# Surrogate-model predictions for real and hypothetical materials (not first-principles results)

At the ML-r²SCAN level, titanium iron tungsten nitride (Ti3Fe2W9N17) (Imma) shows an orientation-averaged linear expansion coefficient α(300 K) of 5.4 10⁻⁶/K.